Surrogate-model predictions

[ML-predicted HSE06] 4H-SiC, pair made of a Ba dopant on a Si site and a Hf dopant on a C site: E_bind (positive = bound) for (Ba_{Si}-Hf_{C})[−2] from Ba_{Si}[−2] + Hf_{C}[0] = 0.97 eV
[estimated HSE06] cubic BN, pair made of a S dopant on a N site and interstitial Mn: E_bind (positive = bound) for neutral defects = 1.68 eV
[ML-HSE06] A-La2O3, pair made of a Cl dopant on an O site and the O self-interstitial: E_bind (positive = bound) for neutral defects = 2.48 eV
[ML-HSE06] wurtzite AlN (P63mc), C on N's site next to interstitial Co: E_bind (positive = bound) for E_F at the VBM = 0.01 eV
[ML-HSE06] monoclinic ZrO2 (P2_1/c), pair made of a vacant Zr site and interstitial C: E_bind (positive = bound) for (Va_{Zr}-C_{i})[−2] from Va_{Zr}[−4] + C_{i}[+2] = 4.85 eV
[surrogate r²SCAN] bixbyite Sc2O3 (Ia-3), interstitial La (La_{i}) diffusion, 3+ charge state: migration barrier = 2.22 eV
[ML-predicted HSE06] diamond cubic Si (Fd-3m), pair made of a substitutional S atom and interstitial Li (remark: shallow levels aren't counted): donor level (+1/0) above E_v = 1.05 eV
[ML-predicted HSE06] fluorite CaF2, pair made of a B dopant on a Ca site and interstitial Cr (remark: shallow levels aren't counted): transition level (+5/+4) above E_v = 0.01 eV
[ML-HSE06] WS2 (P63/mmc), Ba migration by the interstitial mechanism, bulk 2H, charge +2: migration barrier = 1.5 eV
[estimated HSE06] diamond-cubic Ge (Fd-3m), Si on Ge's site next to interstitial K: E_bind (positive = bound) for neutral defects = 0.03 eV
[surrogate HSE06] ferroelectric orthorhombic HfO2, pair made of a P dopant on an O site and interstitial Co (remark: shallow levels aren't counted): double donor level (+2/+1) above E_v = 2.39 eV
[estimated HSE06] sapphire (Al2O3), pair made of interstitial Cu and interstitial H: E_bind (positive = bound) for (Cu_{i}-H_{i})[−2] from Cu_{i}[−1] + H_{i}[−1] = 0.32 eV
[estimated r²SCAN] bixbyite Y2O3 (Ia-3), interstitial Ga (Ga_{i}) diffusion, 1- charge state: migration barrier = 0.97 eV
[surrogate HSE06] β-Ga2O3 (C2/m), pair made of a Ge dopant on a Ga site and a Zn dopant on a Ga site: E_bind (positive = bound) for (Ge_{Ga}-Zn_{Ga})[+2] from Ge_{Ga}[+1] + Zn_{Ga}[+1] = -0.19 eV
[ML-r²SCAN] zircon-type ZrSiO4 (I4_1/amd), O-vacancy-assisted migration of O-site I, 3+ charge state: migration barrier = 2.88 eV
[ML-estimated HSE06] cassiterite (SnO2), pair made of an In dopant on a Sn site and interstitial Co: E_bind (positive = bound) for (In_{Sn}-Co_{i})[+2] from In_{Sn}[0] + Co_{i}[+2] = 1.47 eV